Formula, Symmetry, Theory, Remark, Predicted band gap [eV]
CdSbO2Cl, Pnma, ML-HSE06+D3, -, 3.57
C20H6F10N2, P-1, ML-GW (G₀W₀@r²SCAN), -, 4.41
C18H33N3O5, P1, an ML model of an optimally tuned hybrid with spin-orbit coupling, -, 8.46
Pr2O2Se, I4/mmm, ML-QSGW, 4f levels left out, 4.56
Co3MgBiO8, R-3m, ML-HSE06 hybrid DFT, -, 1.55
W5TaCuS12, Pm, ML-HSE06 hybrid DFT, -, 0.88
LiAg2PSe4, R-3, ML-DD-r²SCANH with spin-orbit coupling, -, 2.20
MgNa4Si2Se6, C2, ML-HSE06 hybrid DFT, -, 3.58
Ag4HfCaBaS6, I222, ML-HSE06 hybrid DFT, -, 1.60
Sn2SrO3, C2, ML-HSE06 hybrid DFT, -, 2.24
Ni2Mn3Tm2O15, Fd-3m, ML-HSE06 hybrid DFT, 4f levels left out, 0.65
C2H6NI2, P1, ML-G0W0 with spin-orbit coupling, -, 3.42
AlBiO4, P2/c, ML-HSE06 hybrid DFT, -, 1.75
SnCuY, P63/mmc, ML-HSE06 hybrid DFT, -, 0.00
V16Se15Cl, Fmm2, ML-HSE06 hybrid DFT, -, 1.61
Be2GaGeSiN5, Cmc21, an ML model of an optimally tuned hybrid with spin-orbit coupling, -, 5.46